Machine-learning estimates, not calculations

{"compound": "wurtzite gallium nitride", "space_group": "P6₃mc", "system": "F substituting for N complexed with As substituting for N", "method": "ML-DFT-HSE06", "binding energy (positive if they attract) (Fermi level at the valence band's top) [eV]": -0.2}
{"compound": "monoclinic hafnium oxide", "space_group": "P2₁/c", "system": "W substituting for Hf complexed with Li substituting for Hf", "method": "ML-predicted DFT-HSE06", "binding energy (positive if they attract) (Li_Hf(-3) + W_Hf(-1) → Li_Hf–W_Hf(-4)) [eV]": -0.54}